At the ML-DFT (r2SCAN) level, YPbO [P4/nmm] shows a position of the lowest plasmon resonance of 8.8 eV.
At the ML-DFT (r2SCAN) level, tetragonal SiTaV14 [P4/mmm, no. 123] shows a position of the lowest plasmon resonance of 17.3 eV.
According to ML-r²SCAN+rVV10, cubic PtSb3 [Im-3, no. 204] has a position of the lowest plasmon resonance of 16.3 eV.
According to ML-DFT (r2SCAN), hexagonal Al10Hg3NaSn2Y [P-6m2, no. 187] has a position of the lowest plasmon resonance of 13.3 eV.